ML estimates for real and hypothetical materials (not calculations):

Y9Al2InSe18 (space group Cmc2_1) (at a temperature of 300 K) was studied in ML-DFT-r2SCAN, where its lattice thermal conductivity κ_pure of isotopically pure material equals 1.12 W m⁻¹ K⁻¹. Within an ML model of a learned potential, amorphous As72Ta28 oxynitride with 8% N is found to have a ρ of 4.78 g cm⁻³.